Provenance: each value below was estimated by a machine-learned model emulating the named method, and none was calculated or measured. Some random noise has been added.

The ML-estimated DFT-HSE06 data give the Eb for neutral pair from neutral constituents (positive = bound) for Bi on Si's site next to Zn on Si's site in zinc-blende SiGe (F-43m, an ordered alloy) as about 1.3 eV.
For reference, the ML-estimated DFT-HSE06 pairing energy (neutral defects, isolated defects minus complex) for the tantalum–aluminum complex (Ta_Ge–Al_i) in zinc-blende Si0.5Ge0.5 (atomically ordered alloy) is 1.6 eV.
The E_b (neutral pair from neutral constituents, energy released on pairing) that ML-estimated DFT-HSE06 assigns to a pair made of a hydrogen interstitial defect and a substitutional barium impurity in silicon is 2.4 eV.
Modelling a cluster of one Zn and two Be substituted next to a vacancy in Ge (remark: all defects neutral) with ML-estimated DFT-HSE06, one finds that the total binding energy is 2.12 eV.
What does ML-estimated DFT-HSE06 give for the overall cluster binding energy (all species neutral, positive when more stable than the fully separated parts) of the MgSb3V cluster in diamond-cubic Ge (Fd-3m)? 6.3 eV.
